Approximate values from a learned model (not first-principles results).

When BiCs3F8 (No. 186) is calculated with ML-r2SCAN meta-GGA, the electron effective mass is 2.58 m_e.

We ran ML-r2SCAN meta-GGA on Nb2ZnRa3O9 (No. 164) and found that its electron effective mass is 1.16 m_e.

We ran ML-r2SCAN meta-GGA on RhAg2RbF6 (No. 148) and found that its electron effective mass is 0.82 m_e.

When Cu2Ag2TeO6 (No. 12) is calculated with ML-r2SCAN meta-GGA, the electron effective mass is 7.2 m_e.

When MgHPO3·6H2O (No. 146) is calculated with ML-r2SCAN+rVV10, the electron effective mass is 0.57 m_e.

We ran ML-r2SCAN meta-GGA on NbBeLiO4 (No. 82) and found that its electron effective mass is 3.4 m_e.

We ran ML-r2SCAN+rVV10 on SnZnRbCl5 (No. 82) and found that its electron effective mass is 1.33 m_e.

When Na6Ge2O7 (No. 15) is calculated with ML-r2SCAN+rVV10, the electron effective mass is 0.43 m_e.

We ran ML-r2SCAN+rVV10 on SnSe2S (P21/m) and found that its electron effective mass is 0.274 m_e.

When InY9Si3S21 (No. 146) is calculated with ML-r2SCAN+rVV10, without spin-orbit coupling, over all directions, the electron effective mass is 1.20 m_e.

We ran ML-r2SCAN meta-GGA on P3AlO7 (No. 20) and found that its electron effective mass is 1.52 m_e.

We ran ML-r2SCAN+U+rVV10 on GeBr3 (P-1) and found that its electron effective mass is 1.21 m_e.

We ran ML-r2SCAN+rVV10 on IrN6F (No. 62) and found that its electron effective mass is 2.51 m_e.

We ran ML-r2SCAN+rVV10 on Mg2Ge4SeS7 (No. 148) and found that its electron effective mass is 0.54 m_e.

When ScGePb6O12 (No. 8) is calculated with ML-r2SCAN meta-GGA, the electron effective mass is 1.32 m_e.

When Mn2NiO8 (No. 147) is calculated with ML-r2SCAN+U+rVV10, the electron effective mass is 3.5 m_e.